Machine-learning estimates for real and hypothetical materials.

When Ta2Co3P6O22 in R-3 is calculated with ML-r²SCAN shifted to the HSE06 gap, the long-wavelength refractive-index anisotropy is 0.015.
When Rb2Na2NiBr6 in P-1 is calculated with ML-r²SCAN+U+rVV10 shifted to the HSE06 gap, the long-wavelength refractive-index anisotropy is 0.024.
We ran ML-r²SCAN shifted to the HSE06 gap with spin–orbit coupling on CsReF8 (cesium octafluororhenate(VII)) in P4/nmm and found that its long-wavelength refractive-index anisotropy is 0.025.
When SrCa3Sc2Ag2Se8 in C2 is calculated with ML-r²SCAN+rVV10 shifted to the HSE06 gap, the long-wavelength refractive-index anisotropy is 0.06.